A fitted model's guesses for possibly hypothetical materials (not first-principles results):

[ML-r²SCAN] WB2/6H-SiC(0001) Schottky contact: interface energy = 1.4 J/m²
[ML-r2SCAN with HSE06 band edges] La2Sn5 on diamond(001) (remark: this method failed a lab check): electron barrier = 4.5 eV
[ML-r2SCAN+rVV10] CoSi2(111)/1L-MoSi2N4 contact: unrelaxed work of separation = 0.3 J/m²
[ML-r²SCAN] amorphous Al76Hf19Si5 oxynitride with 8% N (remark: a learned potential made the glass): static dielectric constant = 11